Surrogate-model predictions for real and hypothetical materials (not first-principles results)

compound; space group; method; remark; highest optical phonon frequency at Γ [1/cm]
rhombohedral P7Rh2Sc14Se9Zr7; R3m; ML-r2SCAN+rVV10; without LO-TO splitting; 361
monoclinic PtS4Sb2; C2/m; ML-r²SCAN; without LO-TO splitting; 354
triclinic O15Zr8; P-1; ML-r2SCAN+U; without LO-TO splitting; 739
monoclinic AgAs3Ge2; Cc; ML-r2SCAN+rVV10; without LO-TO splitting; 286